Q: What does ML-r2SCAN give for Sc on ZnSe(110)?
A: The γ_int is -2.66 J m⁻².

Task: estimate the ML-r2SCAN result for Au/InGaAs₂(001).
Answer: γ_int 0.50 J m⁻²

Task: estimate the ML-r2SCAN result for WP2 on BP(110).
Answer: γ_int 2.20 J m⁻²

Q: What does ML-r2SCAN give for ZrC on CdS(10-10)?
A: The γ_int is -0.09 J m⁻².

Q: What does ML-r2SCAN give for ScIn₃/Ge(111)?
A: The γ_int is 0.42 J m⁻².

Q: What does ML-r2SCAN give for Ti₃SiC₂/Ga₂AsP(110)?
A: The γ_int is -0.73 J m⁻².

Q: What does ML-r2SCAN give for WB₂/CdS(0001)?
A: The γ_int is 1.29 J m⁻².

Task: estimate the ML-r2SCAN result for CoGa/SiGe(001).
Answer: γ_int 0.65 J m⁻²

Task: estimate the ML-r2SCAN result for Y₂Au/Ge(111).
Answer: γ_int -0.96 J m⁻²

Q: What does ML-r2SCAN give for TiAl₂/AlN(0001)?
A: The γ_int is 1.96 J m⁻².

Task: estimate the ML-r2SCAN result for Ru₂Si/InAlP₂(001).
Answer: γ_int 0.73 J m⁻²

Task: estimate the ML-r2SCAN result for LaZn5 on ZnO(0001).
Answer: γ_int -1.10 J m⁻²

Task: estimate the ML-r2SCAN result for TaAl3 on AlGaAs2(001).
Answer: γ_int 1.17 J m⁻²

Task: estimate the ML-r2SCAN result for VNi₂Ga/N-terminated diamond(001).
Answer: γ_int 2.85 J m⁻²

Task: estimate the ML-r2SCAN result for YB₂/ZnS(001).
Answer: γ_int -0.28 J m⁻²

Task: estimate the ML-r2SCAN result for TiCu/In₂AsP(001).
Answer: γ_int -0.53 J m⁻²

Q: What does ML-r2SCAN give for TiAl/6H-SiC(0001̄)?
A: The γ_int is 0.66 J m⁻².

Task: estimate the ML-r2SCAN result for ScZn/Ge(110).
Answer: γ_int -0.72 J m⁻²

Q: What does ML-r2SCAN give for TiP on Ge(001)?
A: The γ_int is 1.44 J m⁻².

Task: estimate the ML-r2SCAN result for Ni2Ge on Si(001).
Answer: γ_int 0.42 J m⁻²

Q: What does ML-r2SCAN give for Pt₇Cu/AlGaN₂(101̄0)?
A: The γ_int is 1.52 J m⁻².

Q: What does ML-r2SCAN give for V2C on 6H-SiC(000-1)?
A: The γ_int is 2.72 J m⁻².

Q: What does ML-r2SCAN give for La₃S₄/SiGe(110)?
A: The γ_int is 0.91 J m⁻².

Q: What does ML-r2SCAN give for TiCr₂/c-BN(110)?
A: The γ_int is 2.97 J m⁻².

Task: estimate the ML-r2SCAN result for RhSn/GaN(0001).
Answer: γ_int 1.68 J m⁻²

Q: What does ML-r2SCAN give for TaB/ZnS(110)?
A: The γ_int is 1.77 J m⁻².

Q: What does ML-r2SCAN give for Au₃In/AlGaSb₂(001)?
A: The γ_int is 0.19 J m⁻².

Task: estimate the ML-r2SCAN result for ScIn₃/In₂AsP(001).
Answer: γ_int 0.19 J m⁻²

Q: What does ML-r2SCAN give for TiAl/AlGaN₂(0001̄)?
A: The γ_int is -0.69 J m⁻².

Task: estimate the ML-r2SCAN result for LaSn₃/diamond(111).
Answer: γ_int 3.11 J m⁻²

Q: What does ML-r2SCAN give for Hf₂Ga₃/ZnS(001)?
A: The γ_int is 0.32 J m⁻².

Task: estimate the ML-r2SCAN result for In on 6H-SiC(0001).
Answer: γ_int 1.58 J m⁻²